Surrogate-model predictions

{"compound": "beryllium(10-10) (P63/mmc)/LaOS(110) (Cmce)", "method": "estimated r²SCAN+rVV10", "remark": "this method failed a lab check: work of separation", "work of separation [J/m²]": 1}
{"compound": "PtAl(100) (P213)/rhodium(111) (Fm-3m)", "method": "estimated r²SCAN+rVV10", "work of separation [J/m²]": 3.7}
{"compound": "Pd3S(001) (Cmcm)/PdCoO2(0001) (R-3m)", "method": "estimated r²SCAN+rVV10", "work of separation [J/m²]": 3.4}
{"compound": "calcium(001)/rock salt-type hafnium nitride (110) interface", "method": "estimated r²SCAN+rVV10", "remark": "this method has passed no lab check, and failed one on pairs that react", "work of separation [J/m²]": 2.5}
{"compound": "zirconium monosulfide (001) (P4/nmm)/TaIr3(100) (Pm-3m)", "method": "estimated r²SCAN+rVV10", "work of separation [J/m²]": 2.4}
{"compound": "Pnma Pt3Ge2(001) on Pm-3m ScRh3(100)", "method": "estimated r²SCAN+rVV10", "work of separation [J/m²]": 3.6}
{"compound": "Co2MnAl(111) (Fm-3m)/SrZn2P2(0001) (P-3m1)", "method": "estimated r²SCAN+rVV10", "remark": "this method failed a lab check: work of separation", "work of separation [J/m²]": 3}
{"compound": "Fm-3m LaMg3(110) on P63/mmc BaAgP(10-10)", "method": "estimated r²SCAN+rVV10", "remark": "this method failed a lab check: work of separation", "work of separation [J/m²]": 1.2}
{"compound": "iridium trifluoride (10-14) (R-3c)/potassium niobate (010) (Amm2)", "method": "estimated r²SCAN+rVV10", "work of separation [J/m²]": 2.3}
{"compound": "LaCu2(10-11) (P6/mmm)/lanthanum monoselenide (100) (Fm-3m)", "method": "estimated r²SCAN+rVV10", "work of separation [J/m²]": 1.2}
{"compound": "TbMg(100) (Pm-3m)/molybdenum(100) (Im-3m)", "method": "estimated r²SCAN+rVV10", "work of separation [J/m²]": 3.3}
{"compound": "tungsten(110) (Pm-3n)/lanthanum monosulfide (100) (Fm-3m)", "method": "estimated r²SCAN+rVV10", "work of separation [J/m²]": 2.2}
{"compound": "Ir3Ge7(110) (Im-3m)/barium nickelate (10-10) (P63/mmc)", "method": "estimated r²SCAN+rVV10", "remark": "this method failed a lab check: work of separation", "work of separation [J/m²]": 0.8}
{"compound": "YbHg(100) (Pm-3m)/magnesium chloride (0001) (P-3m1)", "method": "estimated r²SCAN+rVV10", "remark": "this method failed a lab check: work of separation", "work of separation [J/m²]": 0.4}
{"compound": "Pnma Pd3B(001) on P21/m Bi2In4S9(001)", "method": "estimated r²SCAN+rVV10", "remark": "this method failed a lab check: work of separation", "work of separation [J/m²]": 1.4}
{"compound": "diplatinum silicide (100) (I4/mmm)/ruthenium diphosphide (010) (Pnnm)", "method": "estimated r²SCAN+rVV10", "remark": "this method failed a lab check: work of separation", "work of separation [J/m²]": 2.4}